Output of a DFT surrogate (not calculations)

Formula; Symmetry; Method; Result
Rb3Ac2LaMn2In4O14; C2/m; ML-r2SCAN, of the electrons alone, at long wavelengths; optical refractive index 2.03
Li2MgIn; Fm-3m; ML-r²SCAN; ρ0λ product 12.3 ×10⁻¹⁶ Ω m²